Every entry in this file is a machine-learned estimate of what the listed functional would return, not a calculated or measured result. Some random noise has been added.

Evaluating the association energy for neutral defects (positive if bound) for Ba on Sc's site next to interstitial O in cubic Sc2O3 (Ia-3) with surrogate hybrid DFT (HSE06) gives 0.55 eV.
Estimated association energy for neutral pair from neutral constituents (energy released on pairing) for Li on Ge's site next to interstitial Li in zinc-blende SiGe (F-43m, an ordered alloy) (surrogate hybrid DFT (HSE06)): 2.0 eV.
Note that the surrogate hybrid DFT (HSE06) complex binding energy (isolated defects minus complex) for neutral pair from neutral constituents for H on P's site next to La on Ga's site in zinc-blende GaP (F-43m) is about 2.1 eV.
The E_b (positive if bound) for neutral defects for the Br_O–P_O pair in θ-Al2O3, according to surrogate hybrid DFT (HSE06), is 2.4 eV.
For the complex formed by Cu substituting for La and F substituting for O in hexagonal La₂O₃ (No. 164), the pair binding energy (energy released on pairing) for neutral pair from neutral constituents at the surrogate hybrid DFT (HSE06) level of theory is 4.3 eV.
Our surrogate hybrid DFT (HSE06) estimate of the binding energy Eb (neutral pair from neutral constituents, > 0 is attractive) for a nearest-neighbor Sn_Si–O_i pair in Si is 0.21 eV.
